Neural-network predictions for known or invented materials (not first-principles results).

When the Pt(001)–Sc-terminated aluminium diboride-type ScB₂(11−21) interface is calculated with ML-r2SCAN+rVV10 (remark: this method failed a lab check), the work of separation is 4.29 J/m². We ran ML-r2SCAN on a-SiO₂ covered by crystalline Ba₃W (remark: a learned potential made the glass) and found that its unrelaxed work of separation is 3.01 J/m².